- MgAl4N (space group #148): ML-r²SCAN interband contribution to ε_2 at 1.25 eV 46
- Eu3Sc4Tl2Ag4Sn2 (space group P21/m): ML-r²SCAN reflectance at a wavelength of 550 nm 50 %
- AgSn(HAsO4)F (space group Pnma): ML-r2SCAN+rVV10 and r2SCAN conduction-band Fröhlich electron–phonon coupling constant 2.7
- SeI2 (space group P42/mnm): ML-HSE reflectance in the transparent region below the gap 0.23
- C16H13BrOS (space group #9): ML-r2SCAN+rVV10 band gap pressure coefficient -106 meV/GPa
- OsCr8Nb3 (space group #156): ML-r²SCAN mean atomic volume 13 Å³/atom
- Cr11Cs3S18 (space group #12), at 300 K: ML-r²SCAN frequency at 90% cumulative lattice thermal conductivity 179 cm^-1
- Mo12Y18ZnGe18 (space group R-3m): ML-r²SCAN abs((N_↑ − N_↓)/(N_↑ + N_↓)) at E_F 4 %
- F-43m AlP(110) covered by C2/m BaBiO3(111): ML-r2SCAN+rVV10 minimum atom–atom distance between film and substrate 1.7 Å
- Zr3HfTeAs3S3 (space group #99): ML-r2SCAN+rVV10 interband contribution to ε_2 at 5 eV 11
- Bi7WSb24S48 (space group Cm): ML-r2SCAN+rVV10 electron effective mass along the c axis 1.1 mₑ
- Mo12Sc4N21 (space group #99): ML-r²SCAN reflectance dip wavelength 563 nm
- Ca3Te2Se (space group #71): ML-r2SCAN + spin-orbit coupling linear spin-splitting coefficient for holes 0.000 eV Å
- Si2Se3 (space group #63), at 300 K: ML-r2SCAN+rVV10 four-phonon percentage of the total scattering rate of heat-carrying phonons 14
- Pt3V8CS3O6 (space group #1): ML-r²SCAN elastic stiffness C13 81 GPa
- Bi2ScO4I (space group #123): ML-r2SCAN shifted to the HSE06 gap direct absorption onset at α = 10 μm⁻¹ 3.7 eV